Approximate values from a learned model for materials that may not exist (not calculations):

Calculations on Al2GaAs3S12 in #4 with ML-DFT-r2SCAN yield a high-frequency dielectric constant of 4.80.
Calculations on K4Mg2GaPbBr11 in #2 with ML-DFT-HSE06 yield a high-frequency dielectric constant of 3.39.
With ML-DFT-r2SCAN, we obtain for K4ZnGaP3F24 in #146 a high-frequency dielectric constant of 1.86.
With ML-DFT-r2SCAN, we obtain for CaZn2S3 in Cc an electronic contribution to the dielectric constant from r2SCAN of 4.81.
Calculations on Al2Zn8Cd5S16 in R3m with ML-r2SCANh yield a high-frequency dielectric constant of 5.06.
With ML-DFT-HSE06, we obtain for SrMgRu2O8 in #174 a high-frequency dielectric constant of 3.88.
With ML-DFT-r2SCAN, we obtain for CsRb2PtO4 in #71 a high-frequency dielectric constant of 3.98.
With ML-DFT-r2SCAN, we obtain for YSbWO6 in #102 a high-frequency dielectric constant of 5.23.
With ML-DFT-HSE06, we obtain for Na4Zn3V3O12Cl in #173 a high-frequency dielectric constant of 2.76.
With ML-DFT-HSE06, we obtain for AgSbSe2 in #15 a high-frequency dielectric constant of 11.4.
Calculations on Ca2CrHfO6 in #14 with ML-HSE06, on the structure from r2SCAN+U yield a high-frequency dielectric constant of 4.83.
Calculations on thortveitite-type Cd2V2O7 with ML-DFT-r2SCAN yield a high-frequency dielectric constant of 4.35.
With ML-DFT-r2SCAN, we obtain for K2Pb2Si2O7 in #164 a high-frequency dielectric constant of 3.33.
With ML-DFT-HSE06, we obtain for scheelite-type NaBiMo2O8 in #82 a high-frequency dielectric constant of 4.57.
Calculations on Y2CuFeO6 in #148 with ML-DFT-HSE06 yield a high-frequency dielectric constant of 7.70.
With ML-DFT-r2SCAN, we obtain for RbSbO3 in #217 an electronic contribution to the dielectric constant from r2SCAN of 3.16.
Calculations on TlV4O10 in #12 with ML-DFT-r2SCAN yield a high-frequency dielectric constant of 5.98.
With ML-r2SCAN and r2SCAN+rVV10, we obtain for Hg3Ga2As4 in #15 a high-frequency dielectric constant of 18.2.
With ML-r2SCANh, we obtain for CaMgSi in #189 a high-frequency dielectric constant of 14.9.
Calculations on Ca2TeS in #160 with ML-DFT-r2SCAN yield an electronic contribution to the dielectric constant from r2SCAN of 3.90.
With ML-DFT-r2SCAN, we obtain for Pb2TiO(SO3)2ClF in #4 a high-frequency dielectric constant of 4.03.
Calculations on MgZn2Te3 in Pna21 with ML-DFT-r2SCAN yield an electronic contribution to the dielectric constant from r2SCAN of 6.62.
Calculations on Pb2(TeO4)F2 in #15 with ML-DFT-r2SCAN yield a high-frequency dielectric constant of 4.14.
Calculations on NiTeO3 in #61 with ML-DFT-HSE06 yield a high-frequency dielectric constant of 4.46.
With ML-DFT-HSE06, we obtain for V2O5 in #63 a high-frequency dielectric constant of 4.17.
Calculations on Ca2Lu4Zn4Co2O15 in #62 with ML-DFT-HSE06 yield a high-frequency dielectric constant of 4.14.
Calculations on ScF3 in #164 with ML-DFT-r2SCAN yield an electronic contribution to the dielectric constant from r2SCAN of 2.29.
Calculations on KLi7Ge24Te40N8 in #2 with ML-DFT-r2SCAN yield an electronic contribution to the dielectric constant from r2SCAN of 9.0.
Calculations on SrZrF6 in #4 with ML-DFT-HSE06 yield a high-frequency dielectric constant of 2.18.
With ML-DFT-r2SCAN, we obtain for Y2Te5O13 in #164 an electronic contribution to the dielectric constant from r2SCAN of 4.28.
Calculations on CsNdSb2O7 in #26 with ML-DFT-r2SCAN yield an electronic contribution to the dielectric constant from r2SCAN of 3.66.
With ML-DFT-r2SCAN, we obtain for Ba2HoAlS5 in Cmc21 an electronic contribution to the dielectric constant from r2SCAN of 4.86.